Within ML-r2SCAN+rVV10 shifted to the HSE06 gap, ThSeS in P63mc is found to have a photon energy hν at the 1 per micron onset of direct absorption of 3.10 eV.